Surrogate-model predictions

Within ML-predicted HSE, a complex of an O vacancy defect and an interstitial Cu atom in m-hafnia (remark: shallow levels aren't counted) is found to have a transition level above valence band (+4/+3) of 1.53 eV.

Cd on Sn's site next to a vacancy of O in rutile SnO2 (space group P42/mnm) was studied in estimated HSE (remark: shallow levels aren't counted), where its transition level above valence band (+2/+1) equals 0.12 eV.